{"formula": "AlCrF6", "sg": "R-3", "xc": "ML-r²SCAN+U shifted to the HSE06 gap", "ideal solar conversion efficiency of a 0.5 micron thick PV cell without phonon-assisted absorption [%]": 0.2}
{"formula": "AgCuReCl6", "sg": "P21", "xc": "ML-r²SCAN shifted to the HSE06 gap", "ideal solar conversion efficiency of a 0.5 micron thick PV cell without phonon-assisted absorption [%]": 18.4}
{"formula": "Bi2ZnZrO6", "sg": "R3", "xc": "ML-r²SCAN shifted to the HSE06 gap+SOC", "ideal solar conversion efficiency of a 0.5 micron thick PV cell without phonon-assisted absorption [%]": 0.1}
{"formula": "K2Mn3Se4", "sg": "Fmmm", "xc": "ML-r²SCAN shifted to the HSE06 gap", "ideal solar conversion efficiency of a 0.5 micron thick PV cell without phonon-assisted absorption [%]": 4.1}
{"formula": "Ba4CaF10", "sg": "I4/m", "xc": "ML-r²SCAN shifted to the HSE06 gap", "ideal solar conversion efficiency of a 0.5 micron thick PV cell without phonon-assisted absorption [%]": 0.0}
{"formula": "BaSrCdSb2", "sg": "P-1", "xc": "ML-r²SCAN+rVV10 shifted to the HSE06 gap", "ideal solar conversion efficiency of a 0.5 micron thick PV cell without phonon-assisted absorption [%]": 21.9}
{"formula": "HgMgSbI", "sg": "R-3m", "xc": "ML-r²SCAN+rVV10 shifted to the HSE06 gap", "ideal solar conversion efficiency of a 0.5 micron thick PV cell without phonon-assisted absorption [%]": 20.6}
{"formula": "Tl2HfSe3O12", "sg": "R-3m", "xc": "ML-r²SCAN shifted to the HSE06 gap", "ideal solar conversion efficiency of a 0.5 micron thick PV cell without phonon-assisted absorption [%]": 0.0}
{"formula": "Be2Cu2ZnO2S2", "sg": "I4/mmm", "xc": "ML-r²SCAN shifted to the HSE06 gap", "ideal solar conversion efficiency of a 0.5 micron thick PV cell without phonon-assisted absorption [%]": 10.3}
{"formula": "MgSe3O9", "sg": "Cc", "xc": "ML-r²SCAN+U shifted to the HSE06 gap", "ideal solar conversion efficiency of a 0.5 micron thick PV cell without phonon-assisted absorption [%]": 0.0}
{"formula": "Fr2RbLaF6", "sg": "Fm-3m", "xc": "ML-r²SCAN shifted to the HSE06 gap", "ideal solar conversion efficiency of a 0.5 micron thick PV cell without phonon-assisted absorption [%]": 0.0}
{"formula": "CsRb2F3", "sg": "Cmc21", "xc": "ML-r²SCAN shifted to the HSE06 gap", "ideal solar conversion efficiency of a 0.5 micron thick PV cell without phonon-assisted absorption [%]": 0.0}